Rough figures, taken from calculations and perturbed at random.

What does approximate DFT-r2SCAN give for the energy of the highest saddle point for an impurity jump of O migration by the vacancy mechanism in MoS2 (P63/mmc, bulk 2H, on S's site, paired with a vacancy of S, charge 0) (remark: At the highest saddle the closed shell isn't the lowest electronic state; If the spin changes on the way, to 2 unpaired electrons, the barrier in r2SCAN could be as low as 2.74 eV; If the spin changes on the way, to 2 unpaired electrons, the barrier in HSE06 could be as low as 2.54 eV)? 3.24 eV.
This section concerns V_{O}-mediated F_{O} diffusion in hexagonal La₂O₃ (q = +1) (remark: At the highest saddle the closed shell isn't the lowest electronic state; In r2SCAN a state with 2 unpaired electrons is lower at the lowest form or the saddle, and no path was calculated in it), whose energy of the highest saddle point for an impurity jump in approximate DFT-HSE06 is about 1.58 eV.
The approximate DFT-r2SCAN prediction for the energy of the highest saddle point for an impurity jump of V_{O}-mediated N_{O} diffusion in monoclinic ZrO₂ (q = -1) is about 2.4 eV.
Q: What is the approximate DFT-HSE06 energy of the highest saddle point for an impurity jump for V_{O}-mediated F_{O} diffusion in bixbyite Y₂O₃ (q = +3) (remark: The guest and the vacancy have formal charges of one sign, so they may repel, and be kept together only by the definition)? A: about 0.91 eV.
Turning to V_{Ga}-mediated Si_{Ga} diffusion in zincblende GaAs (q = -2), the approximate DFT-HSE06 energy of the highest saddle point for an impurity jump amounts to 2.7 eV.
For Ca migration by the vacancy mechanism in YOF (R-3m, rhombohedral, on Y's site, paired with a vacancy of Y, charge -4) (remark: The guest and the vacancy have formal charges of one sign, so they may repel, and be kept together only by the definition), the approximate DFT-r2SCAN energy of the highest saddle point for an impurity jump is 2.73 eV.
Next is V_{N}-mediated As_{N} diffusion in orthorhombic Si₂N₂O (q = +1) (remark: The program warned of excitonic_instability at the lowest form or on the highest hop, so an electronic state may not be the lowest; At the highest saddle the closed shell isn't the lowest electronic state), where approximate DFT-HSE06 puts the energy of the highest saddle point for an impurity jump at 4.05 eV.
Within the approximate DFT-HSE06 approximation, the energy of the highest saddle point for an impurity jump for V_{Hf}-mediated Y_{Hf} diffusion in polar orthorhombic HfO₂ (q = -5) (remark: The r2SCAN search in the smaller supercell gave a path whose top lies 0.7 eV above this path's highest saddle in that same cell; The guest and the vacancy have formal charges of one sign, so they may repel, and be kept together only by the definition) takes the value about 2.49 eV.
The approximate DFT-r2SCAN value of the energy of the highest saddle point for an impurity jump for Au migration by the vacancy mechanism in Ir (Fm-3m, fcc, on Ir's site, paired with a vacancy of Ir) is 1.1 eV.
For the energy of the highest saddle point for an impurity jump for V_{O}-mediated F_{O} diffusion in tetragonal SnO (q = +1), the approximate DFT-HSE06 value is about 1.40 eV.
The short answer is that the approximate DFT-r2SCAN energy of the highest saddle point for an impurity jump for V_{P}-mediated S_{P} diffusion in zincblende InP (q = 0) is 2.1 eV.
Checked the approximate DFT-r2SCAN energy of the highest saddle point for an impurity jump for V_{N}-mediated F_{N} diffusion in zincblende BN (q = +3) (remark: The guest and the vacancy have formal charges of one sign, so they may repel, and be kept together only by the definition) and got 4.02 eV.
Applied to V_{O}-mediated C_{O} diffusion in anatase TiO₂ (q = 0), approximate DFT-r2SCAN gives the energy of the highest saddle point for an impurity jump as about 1.73 eV.
Going by approximate DFT-r2SCAN, the energy of the highest saddle point for an impurity jump for V_{Si}-mediated Ge_{Si} diffusion in orthorhombic NiSi should be 0.86 eV.
The value we adopt for the approximate DFT-r2SCAN energy of the highest saddle point for an impurity jump of V_{O}-mediated F_{O} diffusion in monoclinic ZrO₂ (q = +3) (remark: The guest and the vacancy have formal charges of one sign, so they may repel, and be kept together only by the definition) is 1.07 eV.
This section concerns V_{Ta}-mediated Nb_{Ta} diffusion in rocksalt TaC, whose energy of the highest saddle point for an impurity jump in approximate DFT-r2SCAN is 4.9 eV.
System: V_{Nb}-mediated Mo_{Nb} diffusion in bcc Nb; functional: approximate DFT-r2SCAN; energy of the highest saddle point for an impurity jump: 1.01 eV.
For V_{O}-mediated Cl_{O} diffusion in α-quartz GeO₂ (q = +1), approximate DFT-r2SCAN gives the energy of the highest saddle point for an impurity jump as 3.54 eV.
